Machine-learning estimates, not calculations

Compound, Symmetry, Case, Functional, Remark, Result
Cu2O, Pn-3m, "Ga on Cu's site next to interstitial vanadium (V, which isn't a vacancy)", estimated hybrid DFT (HSE06), shallow levels aren't counted, transition level below conduction band (+1/0) 0.47 eV
sapphire (Al2O3), -, hafnium at the aluminum position adjacent to tin at the aluminum position (Hf_Al–Sn_Al), ML-predicted hybrid DFT (HSE06), -, binding energy (positive if they attract) (Hf_Al(+1) + Sn_Al(+1) → Hf_Al–Sn_Al(+2)) -0.41 eV